Machine-learning estimates for known or invented materials:

[ML-r2SCAN shifted to the HSE06 gap with spin–orbit coupling] NaTlMg₂Cl₆ (space group R3): photon energy at which the direct absorption coefficient reaches 10 μm⁻¹ = 5.05 eV